To the reader: each result here is what a machine-learned model estimates the named functional would give, not a calculation or measurement. Some random noise has been added.

The surrogate r2SCAN prediction for the interface segregation energy (lowest-energy interface site minus semiconductor bulk site) of an interstitial Au atom at the plane of contact between amorphous Al0.8Y0.2O1.5 and Ge(001) (remark: an idealized interface; a learned potential made the glass) is -1.01 eV.
The surrogate HSE06 data give the neutral-state binding energy for an adsorbed vanadium atom in the first coordination shell of La on the Mo sublattice in single-layer MoS2 as about 1.88 eV.
Surrogate HSE06 pair binding energy (neutral defects, positive = bound) for the Y$_\text{Si}$-Bi$_\text{Si}$ complex in zincblende Si$_{0.5}$Ge$_{0.5}$ (modeled as an ordered alloy): 1.5 eV.
Next is a substitutional O atom complexed with a substitutional Pd atom in Si (silicon), where surrogate HSE06 puts the complex binding energy (neutral pair from neutral constituents, energy cost of separating the pair) at 2.1 eV.
The surrogate HSE06 value of the binding energy (positive if they attract) (between neutral defects) for a substitutional C impurity at the Ge site neighboring an interstitial Cu atom (C(Ge)–Cu(i)) in zinc-blende SiGe (#216, modeled as an ordered alloy) is -0.1 eV.
The entry for the (N_i + Sc_i) complex in cassiterite (SnO2) records the surrogate HSE06 association energy (neutral pair from neutral constituents, energy cost of separating the pair) as about 3.2 eV.
The short answer is that the surrogate r²SCAN+rVV10 relaxed separation work for a layer of Ca(111) on a substrate of ScB2(10-11) with O impurities at 9.6e14 cm⁻² sandwiched between them (remark: this method has passed no lab check, and failed one on pairs that react) is 1.4 J/m2.
Surrogate r2SCAN predicts the relaxed separation energy per unit area for an overlayer of Nb(110) on NbO(110) with 3.0e14 atoms/cm² of Si at the buried interface (remark: not checked against measurements) to be 3.20 J/m2.
For interstitial C next to interstitial W in alpha-SnO (P4/nmm), we find the surrogate HSE06 binding energy of the complex for neutral defects (positive means attraction) to be about 0.55 eV.
Surrogate HSE06 | a Ge-on-Si substitution paired with a Se-on-C substitution (Ge_Si–Se_C) in zinc-blende SiC | complex binding energy for neutral pair from neutral constituents (positive = bound) | about 1.0 eV
The surrogate HSE06 functional places the cumulative binding energy for a vacancy with two Ga and two In on neighbouring lattice sites in silicon (Si) (remark: all defects neutral) at about 6.1 eV.
Surrogate HSE06 total neutral-cluster binding energy for a cluster of two Al and two Ga substituted next to a vacancy in diamond cubic Si (No. 227): 4.67 eV.
For the binding energy Eb for neutral defects (positive = bound) of a Mn–Y defect pair (Mn_Si–Y_Si) in elemental silicon, surrogate HSE06 yields about 2.24 eV.
Question: For one N atom in place of a host Si atom in the interfacial region of LaGe/Si(110) (remark: an idealized interface), what is the minimum segregation energy (interface minus semiconductor interior, at the most favourable site) in surrogate r2SCAN? Answer: -4.1 eV.
The surrogate HSE06 prediction for the binding energy Eb (positive = bound) for neutral defects of the (Zn_Ge + La_Si) complex in zinc-blende SiGe (F-43m, no. 216, ordered alloy) is about 1.66 eV.
